Machine-learning estimates, not calculations

Hf0.5Zr0.5O2 in hafnia's polar orthorhombic form, with Hf and Zr in alternate (001) planes, Ag on Hf's site next to interstitial Li / surrogate HSE06 (remark: shallow levels aren't counted) / thermodynamic +2/+1 level above the valence band: 0.37 eV
baddeleyite (ZrO2), Ga replacing an O atom next to In substituting for Zr / estimated HSE06 (remark: shallow levels aren't counted) / +4/+2 level, VBM-referenced: 2.25 eV
wurtzite ZnO (P63mc), Zr occupying one Zn site paired with the Sb_Zn substitutional defect at nearest-neighbour distance / estimated HSE06 (remark: shallow levels aren't counted) / energy of the +3/+2 transition above the valence band top: 2.03 eV
InGaZnO4 (P2/m), Mg on the Ga sublattice adjacent to the Hf_In substitutional defect, an ordered alloy / surrogate HSE06 (remark: shallow levels aren't counted) / transition level for +1/0 relative to the VBM: 0.14 eV
4H-SiC, Be at a Si site paired with Cd on the Si site / ML-predicted HSE06 (remark: shallow levels aren't counted) / transition level above valence band (-2/-3): 1.7 eV
bixbyite Sc2O3, 1NN complex of La substituting for Sc with S substituting for O / surrogate HSE06 (remark: shallow levels aren't counted) / transition level for +2/0 relative to the VBM: 2.02 eV
rutile SnO2, Be_Sn-Fe_Sn pair / estimated HSE06 (remark: shallow levels aren't counted) / position of the 0/-1 level above the VBM: 1.31 eV
monoclinic HfO2 (P21/c), substitutional Na on the Hf site as a nearest neighbour of C on the O sublattice / ML-HSE06 (remark: shallow levels aren't counted) / location of ε(+5/+3) above the valence band edge: 1.18 eV
silicon, arsenic on the silicon site paired with a palladium atom occupying a silicon site / ML-predicted HSE06 (remark: shallow levels aren't counted) / transition level above valence band (0/-1): 1.02 eV
zinc-blende AlAs, C on the As sublattice as a nearest neighbour of substitutional Cu on the Al site / ML-predicted HSE06 (remark: shallow levels aren't counted) / -2/-3 level relative to the VBM: 1.51 eV
2H-WSe2 (P63/mmc), magnesium substituting for tungsten paired with a tantalum atom occupying a tungsten site / ML-HSE06 (remark: shallow levels aren't counted) / -3/-4 level relative to the VBM: 1.45 eV
α-quartz SiO2 (P3221), Zr on Si's site next to interstitial vanadium (V, which isn't a vacancy) / ML-HSE06 (remark: shallow levels aren't counted) / (-/0) charge transition level above the VBM: 6.39 eV
C (Fd-3m), N_C-Te_C complex / ML-predicted HSE06 (remark: shallow levels aren't counted) / transition level for +2/+1 relative to the VBM: 1.07 eV
α-CaF2, Li-on-Ca substitution paired with an empty Ca lattice site at nearest-neighbour distance / ML-HSE06 (remark: shallow levels aren't counted) / location of ε(-2/-3) above the valence band edge: 2.6 eV
wurtzite BeO (P63mc), hydrogen interstitial next to a sodium interstitial / surrogate HSE06 (remark: shallow levels aren't counted) / transition level above valence band (0/-2): 9.12 eV
α-Al2O3, Na at a site normally held by Al directly beside a single Be interstitial / ML-predicted HSE06 (remark: shallow levels aren't counted) / ε(+1/0) above the valence band maximum: 0.73 eV
rhombohedral perovskite LaAlO3, vanadium in an interstitial position paired with a Li dopant on an Al site / estimated HSE06 (remark: shallow levels aren't counted) / (+1/0) CTL above the VBM: 2.76 eV
β-Ga2O3 (C2/m), Ca_Ga-Si_Ga complex / ML-estimated HSE06 (remark: shallow levels aren't counted) / transition level above valence band (+1/0): 0.53 eV
bulk hexagonal BN, C_N-I_N complex / ML-predicted HSE06 (remark: shallow levels aren't counted) / +1/-1 charge-state transition energy above the VBM: 4.43 eV
bixbyite In2O3, V_O defect in the first coordination shell of the F_i defect / estimated HSE06 (remark: shallow levels aren't counted) / transition level above valence band (+2/+1): 0.15 eV
wurtzite AlN, Si_Al-C_i pair / estimated HSE06 (remark: shallow levels aren't counted) / +1/0 charge-state transition energy above the VBM: 2.91 eV
hafnon (HfSiO4), K on the Si site next to Ni at a Hf site / surrogate HSE06 (remark: shallow levels aren't counted) / transition level above valence band (0/-1): 1.59 eV
β-Si3N4, In_Si substitution paired with a Te_N substitution / ML-estimated HSE06 (remark: shallow levels aren't counted) / E(+2/+1) − E_VBM: 0.59 eV
wurtzite GaN (P63mc), substitutional W on the Ga sublattice next to the Ga vacancy / surrogate HSE06 (remark: shallow levels aren't counted) / transition level for +2/+1 relative to the VBM: 0.61 eV
tungstenite (WS2) (P63/mmc), Cr interstitial paired with a H_i interstitial / ML-estimated HSE06 (remark: shallow levels aren't counted) / +1/0 ionization level above the VBM: 1.26 eV
anatase TiO2 (I41/amd), C on the O sublattice and the H interstitial side by side / ML-HSE06 (remark: shallow levels aren't counted) / +1/-1 charge-state transition energy above the VBM: 3.15 eV
fluorite CeO2, P on O's site next to a vacancy of O / estimated HSE06 (remark: shallow levels aren't counted) / transition level for +5/+3 relative to the VBM: 1.67 eV
zinc-blende GaAs, nearest-neighbor pair of Hf at a Ga site and F at an As site / ML-predicted HSE06 (remark: shallow levels aren't counted) / transition level above valence band (+3/+1): 0.25 eV
In0.5Ga0.5As, with In and Ga in alternate (001) planes (the real alloy is mostly random), K atom occupying an In site paired with La in place of one Ga atom / surrogate HSE06 (remark: shallow levels aren't counted) / ε(-1/-2) − E_V: 0.4 eV